Formula	Space group	Method	Result
KNa2IrF6	R-3	ML-r²SCAN+SOC	valence spin splitting coefficient α 0.000 eV Å
monoclinic V2CrCo2Ni7	No. 6	ML-r²SCAN	states at Fermi level with spin-orbit coupling 0.7 per eV per atom
tetragonal Mn2CuHfO6	No. 123	ML-r²SCAN+U	interband ε2 (0.5 eV) 6
tetragonal Sc2ZrRu3	No. 82	ML-r²SCAN	longitudinal sound speed 5.6 km/s
orthorhombic Na8Sb2S	No. 44	ML-r²SCAN+rVV10	cohesive energy 2.3 eV/atom
rhombohedral Rb6CoBr8	No. 166	ML-r²SCAN+U+rVV10	hole mass (in the ab plane) 8 m_e
orthorhombic MgCuHfO4	No. 74	ML-r²SCAN	predicted least direct gap with spin-orbit coupling 1.3 eV
titanium monoxide (20-1) grown on Ba2PCl(10-14)	-	ML-r²SCAN+rVV10	shortest distance across 2.4 Å